Estimated by a model fitted to DFT

formula & symmetry & system & theory & remark & result \\
\hline
β-silicon carbide & - & complex of a copper interstitial defect and a nickel interstitial defect & ML-predicted HSE06 & shallow levels aren't counted & transition level ε(+/2+) measured from the VBM 0.32 eV \\
monoclinic hafnium oxide & P2$_1$/c, no. 14 & complex of tantalum on the hafnium site and a potassium interstitial defect & surrogate HSE06 & - & binding energy (($\mathrm{Ta_{Hf}}$–$\mathrm{K_{i}}$)$^{••}$ from $\mathrm{Ta_{Hf}}^{•}$ + $\mathrm{K_{i}}^{•}$, energy released on pairing) -0.09 eV \\
bixbyite indium oxide & - & vacancy-mediated tellurium diffusion on the oxygen sublattice, +2 charge state & surrogate r²SCAN & - & migration barrier 2.64 eV \\
α-quartz silica & - & complex of aluminum on the silicon site and selenium on the oxygen site & ML-predicted HSE06 & - & binding energy (($\mathrm{Al_{Si}}$–$\mathrm{Se_{O}}$)$^{•}$ from $\mathrm{Al_{Si}}^{×}$ + $\mathrm{Se_{O}}^{•}$, energy released on pairing) 2.56 eV \\
monoclinic gallium oxide & - & complex of carbon on the gallium site and a lithium interstitial defect & ML-predicted HSE06 & - & binding energy (($\mathrm{C_{Ga}}$–$\mathrm{Li_{i}}$)$^{×}$ from $\mathrm{C_{Ga}}^{•}$ + $\mathrm{Li_{i}}^{•}$ + 2 e⁻, energy released on pairing) 0.92 eV \\
B4 zinc oxide & - & complex of silicon on the oxygen site and a cobalt interstitial defect & ML-HSE06 & shallow levels aren't counted & transition level ε(2+/3+) measured from the VBM 0.66 eV \\
monoclinic zirconia & P2$_1$/c, no. 14 & complex of boron on the zirconium site and strontium on the zirconium site & estimated HSE06 & - & binding energy (($\mathrm{B_{Zr}}$–$\mathrm{Sr_{Zr}}$)$^{×}$ from $\mathrm{B_{Zr}}^{×}$ + $\mathrm{Sr_{Zr}}^{×}$, energy released on pairing) 1.81 eV \\
hexagonal gallium nitride & - & complex of cadmium on the gallium site and nickel on the gallium site & surrogate HSE06 & shallow levels aren't counted & transition level ε(0/+) measured from the VBM 0.15 eV \\
sapphire (alumina) & - & complex of magnesium on the aluminum site and silicon on the oxygen site & ML-predicted HSE06 & shallow levels aren't counted & transition level ε(3-/2-) measured from the VBM 5.45 eV \\
orthorhombic disilicon dinitride oxide & - & diffusion of interstitial tungsten, +3 charge state & surrogate HSE06 & - & migration barrier 1.2 eV \\
molybdenite (molybdenum disulfide) & P6$_3$/mmc, no. 194 & complex of gallium on the molybdenum site and rhenium on the molybdenum site & estimated HSE06 & - & binding energy (($\mathrm{Ga_{Mo}}$–$\mathrm{Re_{Mo}}$)′ from $\mathrm{Ga_{Mo}}$′′ + $\mathrm{Re_{Mo}}^{•}$, energy released on pairing) 0.89 eV \\
ordered ferroelectric Hf$_{0.5}$Zr$_{0.5}$O$_2$ & - & diffusion of interstitial manganese, +2 charge state & ML-HSE06 & - & migration barrier 2.48 eV \\